Properties predicted by machine learning for materials that may not exist.

According to ML-r2SCAN with HSE06 band edges, a gallium-on-germanium substitution in Zn3CdGe4As3P5 (No. 24) (remark: further charges may be stable) has a donor level (+/0) below Ec of 1.6 eV. According to ML-r2SCAN with HSE06 band edges, a carbon-on-nitrogen substitution in Sr5Mo2N7 (No. 2) (remark: further charges may be stable) has a donor level (+/0) below Ec of 1.9 eV. At the ML-DD-RSH-CAM level, a sulfur monovacancy in CaHg2Se2S (No. 36) (remark: further charges may be stable) shows a donor level (+/0) below Ec of 0.7 eV. At the ML-HSE level, a strontium-on-silver substitution in AgCd2AlO4 (No. 121) (remark: further charges may be stable) shows a donor level (+/0) below Ec of 0.0 eV.